{"formula": "orthorhombic BiKPtSe3", "sg": "#19", "case": "K vacancy", "xc": "ML-r2SCAN with HSE06 band edges", "remark": "further charges may be stable", "transition level above valence band (0/-1) [eV]": 0.1}
{"formula": "tetragonal Hf2TiTaN", "sg": "#123", "xc": "ML-r²SCAN", "energy of formation [eV/atom]": -0.8}